compound & symmetry & theory & elastic tensor component C$_{44}$ [GPa] \\
\hline
W4Cr2Al3C3 & C2/c & ML-r2SCAN & 149.3 \\
Ti$_{12}$Co$_8$Ag$_3$Pd & P3m1 & ML-r2SCAN & 48.1 \\
KScGeO$_4$ & Pnma & ML-r2SCAN & 49.8 \\
BaCuAsGe$_2$ & I$\bar{4}$m2 & ML-r2SCAN & 38.2 \\
FeIr$_2$Li$_5$ & Fmmm & ML-r2SCAN & 31.7 \\
Cu8Ni8Pt7Rh8Au & C2/m & ML-r2SCAN & 110.1 \\
La2CuInS5 & Cmc21 & ML-r2SCAN & 33.9 \\
Ag(HF2)2 & Fddd & ML-r2SCAN+rVV10 & 11.5 \\